Surrogate-model predictions

formula & theory & remark & result \\
\hline
orthorhombic Ca$_{2}$Si (001)/trigonal ZrS$_{2}$ (0001) & ML-estimated r2SCAN+rVV10 & - & ideal work of separation (W$_{sep}$) 1.07 J/m^2 \\
Pd-terminated PdCoO$_{2}$ (0001) (delafossite structure)/Cu (001) interface & ML-estimated r2SCAN+rVV10 & this method has passed no lab check, and failed one on pairs that react & separation work 4.42 J/m^2 \\
fcc Ag (110)/hexagonal MoC (10-10) & ML-estimated r2SCAN+rVV10 & - & ideal work of separation (W$_{sep}$) 2.36 J/m^2 \\
L12 NbRh$_{3}$ (110)/cubic ZnS (110) & ML-estimated r2SCAN+rVV10 & this method failed a lab check: work of separation & ideal work of separation (W$_{sep}$) 2.61 J/m^2 \\
Sr-terminated SrZrO$_{3}$ (010) (orthorhombic perovskite structure)/Na (110) interface & ML-estimated r2SCAN+rVV10 & this method failed a lab check: a work of adhesion's change between two substrates & separation work 0.51 J/m^2 \\
cubic V$_{3}$Si (100)/trigonal Ho$_{2}$O$_{2}$Se (0001) & ML-estimated r2SCAN+rVV10 & this method failed a lab check: work of separation & ideal work of separation (W$_{sep}$) 2.05 J/m^2 \\
Pm-3m YPt3(100) on Pnma PtSi(011) & ML-estimated r2SCAN+rVV10 & - & ideal work of separation (W$_{sep}$) 3.92 J/m^2 \\
W-terminated WC (0001) (tungsten carbide structure)/CoAl (110) interface & ML-estimated r2SCAN+rVV10 & this method has passed no lab check, and failed one on pairs that react & separation work 4.86 J/m^2 \\
Fd-3m MgRh2O4(110) on Pna21 BiInO3(010) & ML-estimated r2SCAN+rVV10 & - & ideal work of separation (W$_{sep}$) 2.73 J/m^2 \\
Pm-3m TiRu(100) on Pnma TiB(101) & ML-estimated r2SCAN+rVV10 & - & ideal work of separation (W$_{sep}$) 5.22 J/m^2 \\
cubic FeCo (110)/fcc Cu (100) & ML-estimated r2SCAN+rVV10 & - & ideal work of separation (W$_{sep}$) 3.51 J/m^2 \\
hexagonal Cr$_{2}$AlC (10-10)/hexagonal Hf (10-11) & ML-estimated r2SCAN+rVV10 & - & ideal work of separation (W$_{sep}$) 3.41 J/m^2 \\